Compound  Symmetry  System  Method  Remark  Result
Sr2TiO4 (011)  Pbam  -  ML-r²SCAN  -  γ_surf 0.73 J/m2
Sr2Mg2As3 (001)  C2/m  from the bulk band edges  ML-r²SCAN  -  ionization energy 3.13 eV
amorphous Fe83Cu17 oxynitride with 64% N  -  -  ML-r²SCAN+rVV10  a learned potential made the glass  energy of formation from the elements -0.46 eV per atom
SmBr3  Fd-3m  -  ML-HSE06  -  high-frequency dielectric constant ε∞ 3.60
CaMg7P6O23  C2/c  -  ML-r²SCAN  -  clamped-ion permittivity ε∞ computed with the r2SCAN functional 2.63
TiSe2–1L-MoSSe (Se side down) interface  -  -  ML-r²SCAN+rVV10  -  ideal work of separation (unrelaxed) 0.28 J/m2
Ge13H18N4O3S  P-1  -  ML-r²SCAN+rVV10  -  CBM effective mass 1.66 m0
SrMg5As4 (01-12)  P-3m1  from the bulk band edges  ML-HSE06  -  ionization energy 4.20 eV
K9Al2GaAs6  P-1  Mg(Al), optimal growth conditions for forming the defect  ML-r²SCAN+rVV10 with HSE06 band edges  further charges may be stable  defect formation enthalpy with the Fermi energy at midgap 0.29 eV
Ir(111) (Fm-3m)/RbTmS2(10-14) (R-3m) Schottky contact  -  -  ML-r²SCAN+rVV10 with HSE06 band edges  this method failed a lab check; 4f levels left out  Ec − EF at the interface 1.15 eV
Ca2Al2Cd  C2/c  (110) surface  ML-r²SCAN  -  work function φ 2.85 eV
P63mc PbI2(0001) [4H polytype] on I-42m Cu2CdSiTe4(110)  -  -  ML-r²SCAN+rVV10  this method failed a lab check  work of separation 0.17 J/m2
SnS(100) (Pnma)/SrF2(111) (Fm-3m) interface  -  -  ML-r²SCAN+rVV10 with HSE06 band edges  -  valence-band offset (film minus the substrate) 4.90 eV
Rb3BP2  C2/c  -  ML-B3LYP  without LO-TO splitting  highest Γ-point phonon frequency 1150 cm^-1
Al0.4375Ga0.5625N/Al0.75In0.25N on Al0.375Ga0.625N(10−10)  -  -  ML-HSE06+SOC  this method failed a lab check  conduction-band offset (second layer minus the first layer) -0.45 eV
a-SiO2/(Ac,In)Ox/a-HfO2 (interlayer with Ac:In = 50:50 and 10.9×10¹⁴ cations cm⁻²)  -  -  ML-r²SCAN  a learned potential made the glass; this method failed a lab check; the HfO2 is largely crystalline  threshold voltage shift -0.459 V